Machine-learning estimates, not calculations

Q: What does ML-r2SCAN+rVV10 give for a MgAg(100) (Pm-3m)/MoC(11-20) (P-6m2) stack?
A: The ideal work of separation is 2.47 J m-2.

Task: estimate the ML-r2SCAN+rVV10 result for a Pd(111) (Fm-3m)/RbSmSe2(10-11) (R-3m) stack (remark: this method failed a lab check: work of separation).
Answer: ideal work of separation 1.09 J m-2